These calculated values have been blurred a little, so none is exact

approximate HSE06 predicts that Sc on Hf's site next to a vacancy of O in monoclinic HfO2 has a position of the +1/0 level above the VBM of 3.78 eV.
approximate HSE06 predicts that a complex of fluorine replacing an oxygen atom and a hydrogen interstitial in θ-Al2O3 has a (+2/0) level measured from the valence band maximum of 3.81 eV.
approximate HSE06 gives the Hf_La-O_i pair in hexagonal La2O3 [P-3m1] a transition level for +1/-1 relative to the VBM of 2.14 eV.